{"formula": "triclinic AgCuF6Ni", "sg": "P-1, #2", "xc": "ML-r²SCAN+U and HSE06", "static dielectric constant": 6.8}
{"formula": "RbLuMnS3", "sg": "Cmcm", "xc": "ML-r2SCAN", "hole mass [m_e]": 3.8}
{"formula": "NbCu3", "sg": "Pmmn", "xc": "ML-r2SCAN", "mean linear thermal expansion at 300 K [ppm/K]": 11.1}
{"formula": "triclinic In2MnNiO6", "sg": "P-1, #2", "xc": "ML-r²SCAN+U", "shear modulus [GPa]": 77}
{"formula": "monoclinic EuO16P4Y3", "sg": "Cm, #8", "case": "(130) face", "xc": "ML-r2SCAN", "surface energy [J/m2]": 0.80}
{"formula": "TiZnSn", "sg": "Amm2", "case": "(015) surface", "xc": "ML-r²SCAN+D4", "surface energy [J/m2]": 1.21}
{"formula": "cubic As7Ga8Sb", "sg": "F-43m, #216", "xc": "ML-HSE06", "electronic permittivity": 11.3}
{"formula": "monoclinic O8P2SrTi", "sg": "C2, #5", "xc": "ML-r2SCAN", "mean electron effective mass [m_e]": 5.4}
{"formula": "AlAs1−xSbx (x = 0.6875)–ZnxCd1−xSe (x = 0.0625) heterointerface, (001) orientation, at the in-plane lattice constant of CdS0.125Se0.875", "xc": "ML-HSE06+SOC", "remark": "this method failed a lab check", "hole barrier from the first layer into the second [eV]": 1.04}
{"formula": "monoclinic KMgO12Pb2V3Zn", "sg": "Cc, #9", "xc": "ML-HSE06", "electronic permittivity": 3.97}
{"formula": "In2TiO5", "sg": "Pnma", "case": "(100) surface, from the bulk band edges", "xc": "ML-HSE06", "ionization energy [eV]": 8.09}
{"formula": "MgB36N36", "sg": "P-3m1", "xc": "ML-r²SCAN+rVV10, quasi-harmonic to first order", "mean linear thermal expansion at 300 K by r2SCAN [10⁻⁶/K]": 4.0}